Properties predicted by machine learning

Na2HfTeO6 (P21/c) by ML-r2SCAN meta-GGA -> predicted gap slope with log volume -8.5 eV
Al2Na7Sb5 (P21/m, no. 11) by ML-r2SCAN+rVV10 -> predicted gap slope with log volume 0.0 eV
Fe2LaO6Ti (P1, no. 1) by ML-r2SCAN+U -> predicted gap slope with log volume 2.7 eV
Ac4Be3O9 (I-42m, no. 121) by ML-r2SCAN meta-GGA -> predicted gap slope with log volume -2.5 eV
HfNa2O2Te (Cm, no. 8) by ML-r2SCAN meta-GGA -> predicted gap slope with log volume -1.5 eV
CaMg8Ga3As7S3 (Cc) by ML-r2SCAN+rVV10 -> predicted gap slope with log volume -3.2 eV
Ge18H20HgBi4O8 (P-1) by ML-r2SCAN+rVV10 -> predicted gap slope with log volume 2.5 eV
H14N2O4Si7 (P-1, no. 2) by ML-r2SCAN+rVV10 -> predicted gap slope with log volume 1.2 eV
AlBeS4Sc (Imma, no. 74) by ML-r2SCAN meta-GGA -> predicted gap slope with log volume 1.8 eV
Li8N2Se (I41md) by ML-r2SCAN meta-GGA -> predicted gap slope with log volume -2.6 eV
I6K2Te (P31m, no. 157) by ML-r2SCAN+rVV10 -> predicted gap slope with log volume 1.7 eV
F4LiV (P21/c, no. 14) by ML-r2SCAN+U -> predicted gap slope with log volume 0.8 eV